Approximate values: calculated results with some random noise added.

Using approximate HSE06, we find that the complex binding energy (isolated defects minus complex) for neutral defects for the vacancy-vacancy pair (V_{O}–V_{Sr}) in antiferrodistortive SrTiO3 (remark: sensitive to the host's soft mode; the perfect host can distort, which the reference lacks; the host may rearrange around v_Sr(0)) is 4.89 eV.
The complex binding energy (isolated defects minus complex) for neutral defects for the B-O pair (B_{C}–O_{C}) in C (#227), according to approximate HSE06, is about 4.47 eV.
Going by approximate HSE06, the complex binding energy (isolated defects minus complex) for neutral defects for the Ge-C pair (Ge_{Si}–C_{i}) in Si-I should be about -0.2 eV.
In approximate HSE06, the complex binding energy (isolated defects minus complex) for neutral defects associated with Al on Si's site next to B on Si's site in 4H-SiC (P63mc) is 0.5 eV.
For the vacancy-vacancy pair (V_{Se}–V_{Se}) in 2H-WSe2, the approximate HSE06 complex binding energy (isolated defects minus complex) for neutral defects is 0.56 eV.
